an ML model of the study of a defect (r2SCAN, against HSE06's band edges, with one trapped carrier's self-interaction removed) predicts that a Cu substitutional on Be (Cu<sub>Be</sub>) in Be<sub>3</sub>N<sub>4</sub>W [Pmn2<sub>1</sub>, no. 31] (remark: further charges may be stable) has an E<sub>f</sub>(defect) at E<sub>F</sub> = (E<sub>V</sub> + E<sub>C</sub>)/2 for the most favorable chemical potentials of 1.8 eV.
ML-r2SCAN+rVV10 with HSE06 band edges predicts that a Ni substitutional on Zn (Ni<sub>Zn</sub>) in SeTeZn<sub>2</sub> [R3m, no. 160] (in the growth that favours it most) (remark: further charges may be stable) has a defect formation energy at mid-gap of 0.6 eV.